Output of a DFT surrogate for known or invented materials.

| crystal | symmetry | case | method | remark | result |
|---|---|---|---|---|---|
| Sr(0001)/BaSrTi2O6(110) [perovskite (100)] interface | - | - | ML-r2SCAN+rVV10 with HSE06 band edges | this method failed a lab check | Schottky barrier height for electrons -0.01 eV |
| Na(110) in contact with ZnF2(110) | - | - | ML-r2SCAN+rVV10 with HSE06 band edges | - | Schottky barrier height for electrons 0.37 eV |
| NiAs2 on c-BN(110) | - | - | ML-r2SCAN with HSE06 band edges | this method failed a lab check | Schottky barrier height for electrons 2.81 eV |
| BaMgAsF | P4/nmm | Se_As defect, in the growth environment that most promotes this defect | ML-r2SCAN with HSE06 band edges | further charges may be stable | defect formation energy at mid-gap -0.15 eV |
| amorphous Si91Sc9 oxynitride with 8% N | - | - | ML-r²SCAN | a learned potential made the glass | estimated band gap (tail states included) 3.92 eV |
| copper zinc germanium selenide (Cu2ZnGeSe4) | I-42m | N_Se defect | ML-HSE06 | further charges may be stable | (0/-1) CTL above the VBM 0.09 eV |
| Sc6Mg6ReAu11In12 | Pm | (10-4) surface plane | ML-RPBE | - | energy of adsorption of CH3 (GGA-RPBE) 0.54 eV |
| amorphous W20Ge47Se33 (at.%) | - | - | ML-r2SCAN+rVV10 | a learned potential made the glass | energy of formation ΔE_f -0.06 eV per atom |